compound  method  remark  estimated Tauc optical gap [eV]
amorphous TaTiHfO$_{x}$ (Ta:Ti:Hf = 48:32:20)  ML-r2SCAN with HSE06's shift  a learned potential made the glass; this method failed a lab check  4.34
amorphous TaHfLuTiO$_{x}$ (Ta:Hf:Lu:Ti = 43:25:16:16)  ML-r2SCAN with HSE06's shift  a learned potential made the glass; this method failed a lab check  4.48
amorphous SiAlBaO$_{x}$ (Si:Al:Ba = 36:35:29)  ML-r2SCAN with HSE06's shift  a learned potential made the glass; this method failed a lab check  5.98
amorphous tin zinc gallium oxide (Zn/(Sn+Zn+Ga) = 0.12, Ga/(Sn+Zn+Ga) = 0.07)  ML-r2SCAN with HSE06's shift  a learned potential made the glass; this method failed a lab check  2.19
amorphous LaTiO$_{x}$ (La:Ti = 72:28)  ML-r2SCAN with HSE06's shift  a learned potential made the glass; this method failed a lab check  4.69
amorphous Hf-La-O-N (cation ratio Hf:La = 57:43, N/(N+O) = 0.15)  ML-r2SCAN with HSE06's shift  a learned potential made the glass; this method failed a lab check  3.96
amorphous CaNbZrO$_{x}$ (Ca:Nb:Zr = 44:34:22)  ML-r2SCAN with HSE06's shift  a learned potential made the glass; this method failed a lab check  4.69
amorphous B-Si-O-N (cation ratio B:Si = 64:36, N/(N+O) = 0.5)  ML-r2SCAN with HSE06's shift  a learned potential made the glass; this method failed a lab check  4.87
amorphous hafnium titanium zirconium oxide (Hf$_{0.68}$Ti$_{0.26}$Zr$_{0.06}$O$_{2}$)  ML-r2SCAN with HSE06's shift  a learned potential made the glass; this method failed a lab check  4.32
amorphous AlYZrO$_{x}$ (Al:Y:Zr = 62:24:14)  ML-r2SCAN with HSE06's shift  a learned potential made the glass; this method failed a lab check  5.64
amorphous Si65Al35 oxynitride with 20% N  ML-r2SCAN with HSE06's shift  a learned potential made the glass; this method failed a lab check  5.80
amorphous boron titanium oxide (Ti/(B+Ti) = 0.11)  ML-r2SCAN with HSE06's shift  a learned potential made the glass; this method failed a lab check  5.10
amorphous HfBaO$_{x}$ (Hf:Ba = 61:39)  ML-r2SCAN with HSE06's shift  a learned potential made the glass; this method failed a lab check  5.33
amorphous titanium lead oxide (Pb/(Ti+Pb) = 0.18)  ML-r2SCAN with HSE06's shift  a learned potential made the glass; this method failed a lab check  3.74
amorphous AlZrTiBaO$_{x}$ (Al:Zr:Ti:Ba = 49:34:14:3)  ML-r2SCAN with HSE06's shift  a learned potential made the glass; this method failed a lab check  4.45
amorphous Hf81Ge14Al5 oxide  ML-r2SCAN with HSE06's shift  a learned potential made the glass; this method failed a lab check  5.36